- BaMgTe2O7 (Ama2, no. 40): ML-r²SCAN ε(0) 13.1
- FeTeO3F2 (Cmcm, no. 63): ML-r2SCAN+U and HSE06 ε(0) 11.4
- cesium zirconium telluride (Cs2ZrTe3) (P21/c, no. 14): ML-r2SCAN and r2SCAN+rVV10 ε(0) 16.1
- B3AsO6 (Cc, no. 9): ML-r²SCAN ε(0) 5.50
- KNaCr2WF12 (C2/m, no. 12): ML-r2SCAN+U and HSE06 ε(0) 6.22
- BaCO3·H2O (Ama2): ML-r²SCAN ε(0) 7.3
- La2Gd2Cu2ZrO10 (P21/c, no. 14): ML-r2SCAN+U, with HSE06's ε∞ ε(0) 26.4
- yttrium gallium molybdenum oxide (Y3Ga5Mo3O21) (P212121, no. 19): ML-r2SCAN and HSE06 ε(0) 18.3
- ordered Rb0.75Na0.25O2 (I-42m, no. 121): ML-PBEsol+U ε(0) 7.1
- Na3Ba3As2P (P1, no. 1): ML-r2SCAN and r2SCAN+rVV10 ε(0) 19.1
- CaY2HfTe6 (P-31m): ML-r²SCAN ε(0) 17.8
- Ba3AsPS7 (Pnma, no. 62): ML-r2SCAN and r2SCAN+rVV10 ε(0) 10.9
- Li5GaSi9C3O16 (Cmcm, no. 63): ML-r²SCAN ε(0) 5.94
- Ba3Ni2O6 (R-3c): ML-r2SCAN0 ε(0) 14.6
- gadolinium zirconate (Gd2Zr2O7) (Pmm2, no. 25): ML-r2SCAN+U, with HSE06's ε∞ ε(0) 36.9
- MoS2O7 (Pmn21): ML-r2SCAN+rVV10 ε(0) 7.4